Surrogate-model predictions

BeO in P63mc, C migration by the interstitial mechanism, wurtzite, charge 0
functional: estimated HSE06 hybrid DFT
migration barrier: 1.83 eV

SiC in P63mc, H migration by the vacancy mechanism, 4H, on C's site, paired with a vacancy of C, charge +1
functional: estimated r2SCAN meta-GGA
migration barrier: 2.63 eV

GaAs in F-43m, Te migration by the interstitial mechanism, zinc-blende, charge +2
functional: ML-estimated HSE06 hybrid DFT
migration barrier: 1.28 eV

rutile titanium dioxide, aluminum diffusing interstitially, 1+ charge state
functional: ML-estimated r2SCAN meta-GGA
migration barrier: 1.13 eV

ZnTe in F-43m, Sn migration by the vacancy mechanism, zinc-blende, on Zn's site, paired with a vacancy of Zn, charge 0
functional: ML-estimated HSE06 hybrid DFT
migration barrier: 1.53 eV

tetragonal tin monoxide, palladium diffusing interstitially, 2+ charge state
functional: ML-r2SCAN meta-GGA
migration barrier: 0.86 eV

wurtzite zinc oxide, V$_{Zn}$-mediated Si$_{Zn}$ diffusion, 2- charge state
functional: ML-predicted r2SCAN meta-GGA
migration barrier: 2.05 eV

rock-salt magnesium oxide, V$_{Mg}$-mediated Ge$_{Mg}$ diffusion, neutral charge state
functional: ML-estimated r2SCAN meta-GGA
migration barrier: 2.55 eV

Si in Fd-3m, Br migration by the vacancy mechanism, diamond-cubic, on Si's site, paired with a vacancy of Si, charge +1
functional: estimated r2SCAN meta-GGA
migration barrier: 2.03 eV

WS2 in P63/mmc, Cl migration by the interstitial mechanism, bulk 2H, charge -1
functional: surrogate r2SCAN meta-GGA
migration barrier: 0.88 eV

orthorhombic yttrium fluoride, tantalum diffusing interstitially, 5+ charge state
functional: estimated HSE06 hybrid DFT
migration barrier: 2.6 eV

orthorhombic disilicon dinitride oxide, ruthenium diffusing interstitially, 2+ charge state
functional: ML-r2SCAN meta-GGA
migration barrier: 0.76 eV

β-gallium oxide, V$_{Ga}$-mediated Cd$_{Ga}$ diffusion, 4- charge state
functional: ML-predicted r2SCAN meta-GGA
migration barrier: 1.98 eV

hexagonal boron nitride, ruthenium diffusing interstitially, 2+ charge state
functional: ML-estimated r2SCAN meta-GGA
migration barrier: 0.62 eV

C54 titanium disilicide, V$_{Ti}$-mediated Au$_{Ti}$ diffusion
functional: ML-r2SCAN meta-GGA
migration barrier: 4.48 eV

monoclinic hafnium oxide, magnesium diffusing interstitially, neutral charge state
functional: surrogate r2SCAN meta-GGA
migration barrier: 2.33 eV

monoclinic zirconia, boron diffusing interstitially, 1+ charge state
functional: ML-predicted HSE06 hybrid DFT
migration barrier: 1.4 eV

zinc-blende aluminum arsenide, palladium diffusing interstitially, 1+ charge state
functional: estimated r2SCAN meta-GGA
migration barrier: 0.41 eV

bixbyite indium oxide, rhenium diffusing interstitially, 4+ charge state
functional: ML-HSE06 hybrid DFT
migration barrier: 1.86 eV

BAs in F-43m, Zr migration by the interstitial mechanism, zinc-blende, charge +1
functional: ML-predicted r2SCAN meta-GGA
migration barrier: 2.78 eV

corundum alumina, selenium diffusing interstitially, 2+ charge state
functional: ML-predicted HSE06 hybrid DFT
migration barrier: 2.49 eV

WSe2 in P63/mmc, B migration by the interstitial mechanism, bulk 2H, charge +1
functional: ML-predicted HSE06 hybrid DFT
migration barrier: 1.16 eV

WC-type tantalum nitride, V$_{N}$-mediated Zn$_{N}$ diffusion
functional: estimated r2SCAN meta-GGA
migration barrier: 4.66 eV

Cu2O in Pn-3m, I migration by the interstitial mechanism, cuprite, charge -1
functional: ML-predicted HSE06 hybrid DFT
migration barrier: 0.31 eV

diamond-cubic carbon, arsenic diffusing interstitially, 1+ charge state
functional: ML-estimated HSE06 hybrid DFT
migration barrier: 4.57 eV

GaP in F-43m, N migration by the interstitial mechanism, zinc-blende, charge 0
functional: ML-predicted HSE06 hybrid DFT
migration barrier: 1.43 eV

SnO2 in P42/mnm, Y migration by the vacancy mechanism, rutile, on Sn's site, paired with a vacancy of Sn, charge -5
functional: ML-predicted r2SCAN meta-GGA
migration barrier: 2.74 eV

zircon-type ZrSiO$_4$, niobium diffusing interstitially, 3+ charge state
functional: surrogate r2SCAN meta-GGA
migration barrier: 0.58 eV

fluorite-type calcium fluoride, V$_{Ca}$-mediated Ta$_{Ca}$ diffusion, 1- charge state
functional: ML-predicted r2SCAN meta-GGA
migration barrier: 2.64 eV

rutile germanium dioxide, beryllium diffusing interstitially, 2+ charge state
functional: ML-estimated r2SCAN meta-GGA
migration barrier: 0.7 eV

hcp titanium, V$_{Ti}$-mediated B$_{Ti}$ diffusion
functional: ML-estimated r2SCAN meta-GGA
migration barrier: 1.2 eV

bixbyite scandium oxide, germanium diffusing interstitially, 4+ charge state
functional: ML-predicted r2SCAN meta-GGA
migration barrier: 1.99 eV